Estimated by a model fitted to DFT

surrogate HSE06 run on anatase TiO2, substitutional Al on the Ti site next to K at an interstitial site (remark: shallow levels aren't counted) finished: transition level below conduction band (+1/0) = 2.96 eV
surrogate HSE06 run on cubic GaAs, Be_Ga substitutional defect as a nearest neighbour of Al occupying one Ga site finished: binding energy for Al_Ga(0) + Be_Ga(-1) → Al_Ga–Be_Ga(-1) = -0.02 eV
ML-estimated HSE06 run on orthorhombic Si2N2O, Sc-on-Si substitution adjacent to an empty N lattice site (remark: shallow levels aren't counted) finished: -1/-2 level, VBM-referenced = 4.71 eV
surrogate HSE06 run on bulk 2H-WS2, In in interstitial configuration in the +1 charge state finished: kinetic barrier to long-range diffusion = 1.31 eV
surrogate r2SCAN run on Y2O3, Cl_O with a neighbouring V_O in charge state +3, bixbyite finished: migration barrier = 1.7 eV
ML-estimated HSE06 run on wurtzite ZnO, interstitial Cu and Mo at a site normally held by Zn on neighbouring sites finished: binding energy when E_F lies at the conduction band's bottom = 0.09 eV
ML-HSE06 run on α-Al2O3, first-neighbour pair formed by the In-on-Al substitution and one Mg atom in place of a host Al atom (remark: shallow levels aren't counted) finished: depth of the -1/-3 level below the CBM = 0.01 eV
surrogate HSE06 run on ZrSiO4 [I41/amd], nearest-neighbour configuration of substitutional Hf on the Zr site and As occupying one Si site (remark: shallow levels aren't counted) finished: transition level above valence band (-2/-3) = 6.31 eV
ML-HSE06 run on InGaZnO4 [P2/m], La_Zn substitutional defect with Sn at a site normally held by In as its nearest neighbour, an ordered alloy finished: binding energy (positive if they attract) (La_Zn(+1) + Sn_In(+1) → La_Zn–Sn_In(+2)) = -0.23 eV
ML-predicted HSE06 hybrid DFT run on diamond cubic silicon [Fd-3m], silver substitutional paired with a vanadium interstitial defect finished: association energy (positive means attraction) for EF at the CBM = 1.89 eV
ML-predicted HSE06 run on monoclinic HfO2 [P21/c], Sn_Hf substitutional defect as a nearest neighbour of substitutional N on the O site (remark: shallow levels aren't counted) finished: transition level above valence band (+5/+4) = 0.57 eV
ML-estimated HSE06 run on argutite (GeO2), complex of lanthanum at a germanium site and phosphorus replacing an oxygen atom finished: neutral-state association energy = 1.63 eV
estimated HSE06 run on wurtzite GaN [P63mc], W on Ga's site next to interstitial Be finished: defect-pair binding energy for W_Ga(+3) + Be_i(+2) → W_Ga–Be_i(+5) = -2.45 eV
ML-HSE06 run on β-Ga2O3, 1NN complex of substitutional In on the Ga site with the F_i defect finished: equilibrium binding energy at the host's own trapped hole's level = 0.04 eV
ML-HSE06 run on zinc-blende SiGe [F-43m], vanadium (V, which isn't a vacancy) on Ge's site next to a vacancy of Si, an ordered alloy finished: binding energy (positive if they attract) (vanadium_Ge(-1) + v_Si(0) → vanadium_Ge–v_Si(-1)) = 1.44 eV
surrogate HSE06 run on bixbyite In2O3 [Ia-3], Ag on In's site next to Al on In's site (remark: shallow levels aren't counted) finished: depth of the 0/-1 level below the CBM = 1.38 eV
ML-estimated HSE06 run on rutile SnO2, complex of N on the O site and a P_Sn substitution finished: binding energy (positive if they attract) (N_O(-1) + P_Sn(+1) → N_O–P_Sn(0)) = 0.87 eV
surrogate HSE06 run on 4H-SiC [P63mc], cobalt atom occupying a silicon site beside carbon substituting for silicon (remark: shallow levels aren't counted) finished: thermodynamic +1/0 level above the valence band = 0.59 eV
ML-estimated r2SCAN run on zinc-blende ZnTe, interstitial N in charge state +1 finished: hopping barrier for long-range diffusion = 0.78 eV
surrogate HSE06 run on WSe2, 0 state of Sn in interstitial configuration, bulk 2H finished: hopping barrier for long-range diffusion = 1.22 eV
surrogate HSE06 run on cubic CdTe, Al on Cd's site next to Ti on Cd's site (remark: shallow levels aren't counted) finished: transition level above valence band (+3/+2) = 0.55 eV
ML-estimated r2SCAN run on Sc2O3 [Ia-3], vacancy-mediated Ta diffusion, bixbyite, on Sc's site, paired with a vacancy of Sc, charge -1 finished: hopping barrier for long-range diffusion = 3.36 eV
ML-estimated HSE06 run on MgO [Fm-3m], B at a site normally held by Mg paired with Ba on the Mg sublattice at nearest-neighbour distance finished: charge-conserving binding energy for B_Mg(+1) + Ba_Mg(0) → B_Mg–Ba_Mg(+1) = 0.83 eV
estimated HSE06 run on rhombohedral LaAlO3, Cd on Al's site next to Mn on Al's site finished: reaction energy gain for Cd_Al(-1) + Mn_Al(+2) → Cd_Al–Mn_Al(+1) = 0.49 eV
ML-predicted HSE06 run on monoclinic ZrO2, complex of substitutional aluminum on the zirconium sublattice and an extra, interstitial cobalt atom (remark: shallow levels aren't counted) finished: position of the +1/0 level above the VBM = 3.08 eV
ML-predicted HSE06 run on quartz (SiO2) [P3221], complex of Li in place of one Si atom and Y in place of one Si atom finished: reaction energy gain for Li_Si(+1) + Y_Si(0) → Li_Si–Y_Si(+1) = 3.12 eV
ML-predicted HSE06 run on diamond-cubic Ge [Fd-3m], complex of a single F interstitial and substitutional Te on the Ge site at nearest-neighbour separation finished: pair binding energy for a Fermi level at mid-gap = 0.79 eV
ML-estimated HSE06 run on HfZrO4 [Pc], Hf on O's site next to interstitial O, an ordered alloy finished: fixed-charge binding energy (q = -3) = 0.88 eV
ML-HSE06 run on molybdenite (MoS2) [P63/mmc], Sr at a Mo site paired with an extra, interstitial Be atom finished: Fermi-level-dependent binding energy at the conduction band's bottom = 1.22 eV
estimated HSE06 run on c-BN, complex of a single Y atom replacing B and substitutional Na on the B site at nearest-neighbour separation (remark: shallow levels aren't counted) finished: +1/0 thermodynamic level (from VBM) = 0.46 eV
ML-estimated HSE06 run on YF3 [Pnma], N_F–V_F complex in charge state -3, orthorhombic finished: migration barrier = 2.1 eV
ML-estimated r2SCAN run on ZnS, interstitial I atoms [-1], zinc-blende finished: hopping barrier for long-range diffusion = 0.71 eV